Approximate values from a learned model for possibly hypothetical materials (not calculations):

Compound  Space group  System  Theory  E_vac − E_VBM [eV]
CdGe₆Te₇  #146  (11-23)-oriented surface, from the bulk band edges  ML-hybrid DFT (HSE06)  4.79